Neural-network predictions for possibly hypothetical materials (not simulated directly).

[ML-hybrid DFT (HSE06)] ordered Sr0.5Ca1.5Ge [P3, #143], (01-11)-oriented surface, from the bulk band edges: IP = 2.83 eV
[ML-r²SCAN+D3] Si–Te–Se glass (15 at.% Si, 59 at.% Te and 26 at.% Se) (remark: a learned potential made the glass): formation energy = -0.03 eV atom⁻¹
[ML-r²SCAN+U] Ti4Nb4Cu2P2O19 [P1, #1]: bulk modulus = 133 GPa
[ML-HSE06 + SOC] In0.875Ga0.125As0.625P0.375–In0.5Al0.0625Ga0.4375As heterointerface (substrate: In0.5Al0.5As(001)) (remark: this method failed a lab check): ΔEc (In0.5Al0.0625Ga0.4375As relative to In0.875Ga0.125As0.625P0.375) = 0.05 eV
[ML-DFT (r2SCAN)] YMgCo3Ir5 [P2/c, #13]: plasma frequency = 3.16 eV
[an ML model of a learned potential] Ge–Se glass (33 at.% Ge and 67 at.% Se): mass density = 3.93 g/cm3
[ML-r²SCAN+rVV10] C4H10Al8O6Ba [P-1, #2]: effective mass of electrons = 0.99 m_e
[ML-hybrid DFT (HSE06)] Ba2Na2NiO2Se2 [I4/mmm], (103) surface, from the bulk band edges: IP = 4.21 eV